Estimated by a model fitted to DFT

crystal  case  theory  remark  transition level above valence band (-1/-2) [eV]
m-HfO2  first-neighbour pair formed by Ag occupying one Hf site and W at a site normally held by Hf  ML-predicted HSE06  shallow levels aren't counted  3.57